Estimates, from a fitted model

Columns: ML-estimated Debye temperature [K]; ML-estimated linear thermal expansion coefficient [10⁻⁶/K]; ML-estimated highest optical phonon frequency [cm⁻¹]; ML-estimated enthalpy of formation [eV per atom]; ML-estimated incompressibility [GPa]
MnRhSb3, 233 12.0 230 -0.31 80
CeLiSb2 (P4/nmm), 222 16.7 270 -0.99 51
Ta0.3Zr0.7Co2 (Fd-3m), 359 10.1 320 -0.33 190
DyRh2Ga3, 319 11.9 270 -0.78 130
S1.84N0.16, 186 27.3 1100 0.10 10
Ag2As, 202 20.6 170 0.04 80
BiZn2, 158 17.8 170 0.03 47
Nb0.24V0.76, 329 8.0 310 -0.07 170
CsHf4Zn2Te2O7, 269 12.3 700 -2.67 90
EuPd4P12, 363 8.9 470 -0.52 110
GdPd2Ir, 248 10.7 190 -0.65 160
PrVGe, 279 11.5 270 -0.64 80
ReGe12, 338 13.0 270 0.02 90
SrCu2As1.41Sb0.59, 236 18.3 200 -0.57 65
KYP2Se6, 172 19.4 460 -0.94 23
Dy2MgSi4O12, 547 4.4 1100 -3.42 140
GaRh6C3 (P63mc), 357 9.7 730 -0.13 240
K1.58Rb1.42Sb2Au3, 134 35.7 190 -0.42 21
LaCoSn3, 253 14.5 230 -0.52 78
NbCoGe4, 425 12.1 290 -0.27 140
ZnCu2OsO6, 351 8.7 730 -1.10 150
TaTe1.6Pd0.4, 154 10.8 220 -0.44 50
Ca2Ag3Cu (Cm), 213 21.3 190 -0.20 55
Li0.3Nb0.8Ta0.2Se2, 233 13.6 350 -1.07 67
KAs2Sn2, 204 21.1 220 -0.35 36
technetium tetrafluoride, 291 20.9 700 -2.28 27
Ho0.9Dy0.1Ir2Si2, 323 8.7 490 -1.07 190
MnNi2Si, 351 13.1 300 -0.44 170
CsEu2S2, 189 23.8 190 -2.01 32
LaCd4Sb12, 188 13.9 170 -0.20 43
CsSn2As2, 178 22.1 220 -0.39 29
Al5Co2Te2, 329 13.1 390 -0.42 72